Surrogate-model predictions for materials that may not exist (not first-principles results):

crystal	method	remark	result
PbGe₀.₂₅Hf₀.₇₅O₃/KNb₀.₂₅Ta₀.₇₅O₃ heterostructure (substrate: Ca₀.₅Pb₀.₅TiO₃(001))	an ML model of a dielectric-dependent hybrid with spin–orbit coupling	this method failed a lab check	hole barrier from PbHf₀.₇₅Ge₀.₂₅O₃ into KTa₀.₇₅Nb₀.₂₅O₃ 1.11 eV
KTaO₃/LaSc₀.₇₅Al₀.₂₅O₃ heterostructure (substrate: RbTaO₃(001))	an ML model of a dielectric-dependent hybrid with spin–orbit coupling	this method failed a lab check	hole barrier from KTaO₃ into LaAl₀.₂₅Sc₀.₇₅O₃ -0.11 eV
β-Al₀.₅In₀.₂₅Ga₁.₂₅O₃/β-Ga₁.₅Al₀.₅O₃ heterostructure (substrate: β-Al₀.₅Ga₁.₅O₃(001))	an ML model of a dielectric-dependent hybrid with spin–orbit coupling	this method failed a lab check	hole barrier from β-Al₀.₅In₀.₂₅Ga₁.₂₅O₃ into β-Al₀.₅Ga₁.₅O₃ 0.07 eV
La₀.₅Bi₀.₅Ga₀.₅Sc₀.₅O₃/PbSn₀.₅Hf₀.₅O₃ heterostructure (substrate: La₀.₅Bi₀.₅Al₀.₂₅In₀.₇₅O₃(001))	an ML model of a dielectric-dependent hybrid with spin–orbit coupling	this method failed a lab check	hole barrier from La₀.₅Bi₀.₅Ga₀.₅Sc₀.₅O₃ into PbHf₀.₅Sn₀.₅O₃ -0.03 eV
β-Ga₂O₃/β-Ga₁.₇₅Al₀.₂₅O₃ heterostructure (substrate: β-Al₀.₇₅In₀.₅Ga₀.₇₅O₃(001))	an ML model of a dielectric-dependent hybrid with spin–orbit coupling	this method failed a lab check	hole barrier from β-Ga₂O₃ into β-Al₀.₂₅Ga₁.₇₅O₃ 0.00 eV
NaSbO₃/LaLu₀.₅Al₀.₅O₃ heterostructure (substrate: Ba₀.₅Ca₀.₅Hf₀.₅Ti₀.₅O₃(001))	an ML model of a dielectric-dependent hybrid with spin–orbit coupling	this method failed a lab check	hole barrier from NaSbO₃ into LaAl₀.₅Lu₀.₅O₃ -0.85 eV
BaTi₀.₂₅Hf₀.₇₅O₃/Na₀.₅K₀.₅NbO₃ heterostructure (substrate: NdScO₃(001))	an ML model of a dielectric-dependent hybrid with spin–orbit coupling	this method failed a lab check	hole barrier from BaHf₀.₇₅Ti₀.₂₅O₃ into K₀.₅Na₀.₅NbO₃ -0.34 eV
β-Ga₁.₂₅Al₀.₇₅O₃/β-AlGaO₃ heterostructure (substrate: β-Ga₂O₃(010))	an ML model of a dielectric-dependent hybrid with spin–orbit coupling	this method failed a lab check	hole barrier from β-Al₀.₇₅Ga₁.₂₅O₃ into β-AlGaO₃ 0.03 eV